Machine-learning estimates, not calculations

At the ML-r2SCAN level, N-vacancy-assisted migration of N-site Cu in WC-type TaN shows a migration barrier of 4.44 eV.

According to ML-estimated HSE06, a complex of an O-for-N substitution and a Ga-for-Si substitution in β-Si$_{3}$N$_{4}$ has an E$_{b}$ for Ga$_{\mathrm{Si}}$′ + O$_{\mathrm{N}}^{•}$ -> (Ga$_{\mathrm{Si}}$-O$_{\mathrm{N}}$)$^{×}$ (positive = bound) of 1.26 eV.

According to ML-predicted HSE06, a complex of the Be interstitial and a S-for-O substitution in baddeleyite-type HfO$_{2}$ has an E$_{b}$ for S$_{\mathrm{O}}^{••••••}$ + Be$_{\mathrm{i}}^{••}$ -> (S$_{\mathrm{O}}$-Be$_{\mathrm{i}}$)$^{••••••••}$ (positive = bound) of -2.08 eV.

According to ML-HSE06, a complex of a Ta-for-Cd substitution and a Si-for-Te substitution in zinc-blende CdTe (space group F$\bar{4}$3m, cubic) (remark: shallow levels aren't counted) has an ε(+/-) − E$_{v}$ of 0.46 eV.

According to estimated HSE06, a complex of an O vacancy and a Cd-for-Mg substitution in MgO (space group Fm$\bar{3}$m, cubic) has an E$_{b}$ for Fermi level at the valence band maximum (positive = bound) of -0.71 eV.

According to ML-HSE06, a complex of the Co interstitial and an As-for-Ti substitution in rutile (TiO$_{2}$) (remark: shallow levels aren't counted) has an ε(2+/0) − E$_{v}$ of 2.7 eV.

According to ML-estimated r2SCAN, As$_{\mathrm{i}}$ diffusion in tetragonal SnO (charge state -1) has a migration barrier of 0.95 eV.

At the ML-estimated HSE06 level, a complex of a N self-interstitial and a Ba-for-Al substitution in w-AlN shows an E$_{b}$ for Ba$_{\mathrm{Al}}$′ + N$_{\mathrm{i}}^{×}$ -> (Ba$_{\mathrm{Al}}$-N$_{\mathrm{i}}$)′ (positive = bound) of 0.67 eV.

According to estimated HSE06, a complex of a Ti-for-Zn substitution and a Cu-for-Zn substitution in B4 ZnO (remark: shallow levels aren't counted) has an E$_{c}$ − ε(2+/+) of 0.69 eV.

According to ML-r2SCAN, Ta$_{\mathrm{i}}$ diffusion in θ-Al$_{2}$O$_{3}$ (charge state +5) has a migration barrier of 2.27 eV.

According to estimated r2SCAN, Hf$_{\mathrm{i}}$ diffusion in zinc-blende GaSb (charge state 0) has a migration barrier of 1.35 eV.

According to ML-predicted HSE06, Re on C's site next to interstitial Be in C (space group Fd-3m) (remark: shallow levels aren't counted) has an ε(2+/+) − E$_{v}$ of 2.19 eV.

At the surrogate HSE06 level, a complex of the H interstitial and a S-for-O substitution in alpha-BeO shows an E$_{b}$ for S$_{\mathrm{O}}^{••}$ + H$_{\mathrm{i}}^{•}$ -> (S$_{\mathrm{O}}$-H$_{\mathrm{i}}$)$^{•••}$ (positive = bound) of -1.01 eV.

According to estimated HSE06, a complex of a Pt-for-Si substitution and an Au-for-Ge substitution in zinc-blende SiGe (ordered alloy structure) has an E$_{b}$ for Au$_{\mathrm{Ge}}$′ + Pt$_{\mathrm{Si}}^{×}$ -> (Au$_{\mathrm{Ge}}$-Pt$_{\mathrm{Si}}$)′ (positive = bound) of 1.12 eV.

At the ML-estimated HSE06 level, a complex of a Ga vacancy and a Mg-for-Ga substitution in 3C-GaP shows an E$_{b}$ for neutral defects (positive = bound) of 1.03 eV.

At the surrogate HSE06 level, Zr on Si's site next to a vacancy of Hf in HfSiO4 (space group I41/amd) (remark: shallow levels aren't counted) shows an ε(+/0) − E$_{v}$ of 0.95 eV.

According to ML-HSE06, a complex of a Zn-for-In substitution and a Sc-for-In substitution in c-In$_{2}$O$_{3}$ has an E$_{b}$ for neutral defects (positive = bound) of 0.24 eV.

According to surrogate HSE06, a complex of a Si-for-Ga substitution and a Br-for-N substitution in alpha-GaN (remark: shallow levels aren't counted) has an ε(3+/+) − E$_{v}$ of 2.22 eV.

At the estimated HSE06 level, Al on La's site next to Cl on O's site in hexagonal La2O3 (space group P-3m1) shows an E$_{b}$ for Al$_{\mathrm{La}}$′ + Cl$_{\mathrm{O}}^{×}$ -> (Al$_{\mathrm{La}}$-Cl$_{\mathrm{O}}$)′ (positive = bound) of 0.91 eV.

According to ML-r2SCAN, Fe$_{\mathrm{i}}$ diffusion in rhombohedral YOF (charge state 0) has a migration barrier of 1.65 eV.

According to ML-predicted HSE06, a complex of a Ni-for-Ge substitution and a F-for-O substitution in rutile GeO$_{2}$ (space group P4$_{2}$/mnm, tetragonal) has an E$_{b}$ for F$_{\mathrm{O}}^{•}$ + Ni$_{\mathrm{Ge}}^{×}$ -> (F$_{\mathrm{O}}$-Ni$_{\mathrm{Ge}}$)$^{•}$ (positive = bound) of 0.39 eV.

According to ML-predicted HSE06, a complex of a Ta-for-Cu substitution and a Hf-for-Cu substitution in Cu$_{2}$O (space group Pn$\bar{3}$m, cubic) has an E$_{b}$ for Fermi level at the valence band maximum (positive = bound) of -0.81 eV.

According to ML-predicted r2SCAN, N migration by the vacancy mechanism in Ru (space group P63/mmc) (hcp, on Ru's site, paired with a vacancy of Ru) has a migration barrier of 1.67 eV.

According to ML-HSE06, a complex of the Li interstitial and a Na-for-Hf substitution in HfZrO$_{4}$ (space group Pc, monoclinic) (ordered alloy structure) has an E$_{b}$ for Fermi level at the host's own trapped hole's level (positive = bound) of 0.33 eV.